Estimates, from a fitted model

Columns: ML-estimated Vickers hardness [GPa]; ML-estimated formation enthalpy [eV/atom]
EuB4 = 19.9 -0.55
HoAl2V9Ni7 = 7.1 -0.26
CuO3 (#88) = 4.01 -0.18
Cr17Ge31 = 4.64 -0.05
K0.6Na3.4BiO4 = 2.71 -1.55
Cu2Zn0.29Mg0.71SnS4 = 2.94 -0.70
La8Sb2O15 = 6.0 -3.28
Ti0.9135Sn0.1015S2 = 1.79 -1.36
Ir5Al4Si = 11.2 -0.88
SrMnCuS3 = 2.31 -1.26
Gd2.97Nd0.03Sc1.994Cr0.006Ga3O12 = 11.6 -3.29
CsNdTlS3 = 1.50 -1.54
NdNi2Sb2 = 3.51 -0.72
Bi2TeS2 = 1.04 -0.27
Mo2.9Ir1.1 = 8.2 -0.10
CaZrP = 4.90 -1.10
Te0.94Mn0.06O2 (#61) = 3.48 -1.17
PtCoMnCr = 2.96 -0.22
Ba0.4Sr0.6Pb3 (#194) = 0.94 -0.44
MoPd = 4.02 -0.07
CaNb4O11 = 8.2 -3.00
Mn13N2 = 7.9 -0.16
NbAl1.2Cu0.8 = 9.6 -0.40
LiN = 2.16 -0.33